BaTi4(AsO4)6 [R-3], (0001) surface, from the bulk band edges by ML-r2SCAN => VBM depth below vacuum 8.05 eV
LiRaYS3 [Cmcm], (013) surface, from the bulk band edges by ML-HSE06 => VBM depth below vacuum 5.26 eV
RbHgF3(2 1 0) surface [Pm-3m, #221], from the bulk band edges by ML-r2SCAN => VBM depth below vacuum 5.56 eV
Li2YbSc2PS8(0 1 1) surface [P-1, #2], from the bulk band edges by ML-r2SCAN => VBM depth below vacuum 6.04 eV
CrSe3(3 0 -2) surface [P21/c, #14], from the bulk band edges by ML-HSE06 => VBM depth below vacuum 5.60 eV
Rh2BP3O12 [P63/m], (0001) surface, from the bulk band edges by ML-r²SCAN+U => VBM depth below vacuum 6.61 eV
NiTiTeO6(0001) surface [P-31c, #163], from the bulk band edges by ML-r²SCAN+U => VBM depth below vacuum 7.31 eV
Zn4Se6N12Mo(1 1 0) surface [I-43m, #217], from the bulk band edges by ML-HSE06 => VBM depth below vacuum 6.37 eV
LiCa(NH2)3(0 1 0) surface [P21/c, #14], from the bulk band edges by ML-r2SCAN => VBM depth below vacuum 4.37 eV
BaScBiF8(1 1 -1) surface [C2/m, #12], from the bulk band edges by ML-r2SCAN => VBM depth below vacuum 7.93 eV
BaMg2Ga2N4(0 1 0) surface [Cm, #8], from the bulk band edges by ML-r2SCAN => VBM depth below vacuum 4.27 eV
Ba4Nb2O9(11-23) surface [P-3c1, #165], from the bulk band edges by ML-HSE06 => VBM depth below vacuum 5.07 eV
ScGa2N3 [Pnma], (102) surface, from the bulk band edges by ML-r2SCAN => VBM depth below vacuum 4.98 eV
NaAuF4(0 0 1) surface [I4/mcm, #140], from the bulk band edges by ML-HSE06 => VBM depth below vacuum 8.83 eV
RbBr·H2O [Pmma], (013) surface, from the bulk band edges by ML-HSE06 => VBM depth below vacuum 6.77 eV
Ba6GaN5(10-11) surface [P63/mcm, #193], from the bulk band edges by ML-r2SCAN => VBM depth below vacuum 1.93 eV
MgCdZn2Se4(1 0 2) surface [I-42m, #121], from the bulk band edges by ML-r²SCAN+rVV10 => VBM depth below vacuum 6.11 eV
PbZnO2(01-11) surface [P3121, #152], from the bulk band edges by ML-HSE06 => VBM depth below vacuum 6.04 eV
La3AcSe6(0 1 0) surface [Cmc21, #36], from the bulk band edges by ML-HSE06 => VBM depth below vacuum 6.31 eV
Fr2KMn2F7 [I4/mmm], (110) surface, from the bulk band edges by ML-r²SCAN+U => VBM depth below vacuum 5.03 eV
Ir2Se3(1 0 0) surface [Pbcn, #60], from the bulk band edges by ML-HSE06 => VBM depth below vacuum 5.36 eV
Ba2CaSn9O12(1 0 0) surface [Fd-3m, #227], from the bulk band edges by ML-r²SCAN+U => VBM depth below vacuum 4.47 eV
SeBe(1 1 0) surface [F-43m, #216], from the bulk band edges by ML-r2SCAN => VBM depth below vacuum 6.14 eV
BaCrAsO6(11-23) surface [P312, #149], from the bulk band edges by ML-r²SCAN+U => VBM depth below vacuum 6.07 eV